Surrogate-model predictions

Task: estimate the ML-r2SCAN+rVV10 result for P63mc MoN(10-10) on Fm-3m Rh2P(100).
Answer: work of interfacial separation 4.57 J m-2

Q: What does ML-r2SCAN+rVV10 give for P4/nmm TmOI(001) on F-43m NbRuSb(100)?
A: The work of interfacial separation is 0.75 J m-2.

Q: What does ML-r2SCAN+rVV10 give for cubic MgPd(100)/TaN(112̄0) (P6̄m2)?
A: The work of interfacial separation is 3.19 J m-2.

Task: estimate the ML-r2SCAN+rVV10 result for I4/mmm VNi3(101) on Cmcm CrB(111).
Answer: work of interfacial separation 5.01 J m-2

Task: estimate the ML-r2SCAN+rVV10 result for W5Si3-type V₅Si₃(100)/tetragonal Mn₂Au(001).
Answer: work of interfacial separation 4.28 J m-2

Q: What does ML-r2SCAN+rVV10 give for hexagonal C(0001)/cubic BaMoO₃(111)?
A: The work of interfacial separation is 1.43 J m-2.

Q: What does ML-r2SCAN+rVV10 give for CsCl-type ErMg(110)/trigonal Ti₂O(0001)?
A: The work of interfacial separation is 3.15 J m-2.

Task: estimate the ML-r2SCAN+rVV10 result for CsCl-type HoRh(110)/hexagonal TaS₂(0001).
Answer: work of interfacial separation 2.23 J m-2

Q: What does ML-r2SCAN+rVV10 give for cubic NaCl(110)/monoclinic Y₂MoO₆(010)?
A: The work of interfacial separation is 0.68 J m-2.

Q: What does ML-r2SCAN+rVV10 give for full-Heusler Co₂FeSi(110)/TiSi₂(021) (Cmcm)?
A: The work of interfacial separation is 3.6 J m-2.

Q: What does ML-r2SCAN+rVV10 give for Fm-3m LuS(100) on Fm-3m MnS(100) (remark: this method failed a lab check: work of separation)?
A: The work of interfacial separation is 1.54 J m-2.

Q: What does ML-r2SCAN+rVV10 give for trigonal IrGe₄(101̄1)/monoclinic LuNbO₄(110) (remark: this method failed a lab check: work of separation)?
A: The work of interfacial separation is 0.94 J m-2.

Q: What does ML-r2SCAN+rVV10 give for the Ca(001)–rock salt-type CaO(110) interface (remark: this method failed a lab check: a work of adhesion's change between two substrates)?
A: The work of separation (WoS) is 1.36 J m-2.

Task: estimate the ML-r2SCAN+rVV10 result for B35 CoSn(0001)/rhombohedral MnTiO₃(0001) (remark: this method failed a lab check: work of separation).
Answer: work of interfacial separation 1.54 J m-2

Task: estimate the ML-r2SCAN+rVV10 result for face-centered cubic Au(111)/cubic HfO₂(110) (remark: this method failed a lab check: work of separation).
Answer: work of interfacial separation 0.95 J m-2

Task: estimate the ML-r2SCAN+rVV10 result for hexagonal AuSn(0001)/body-centered cubic K(111).
Answer: work of interfacial separation 1.34 J m-2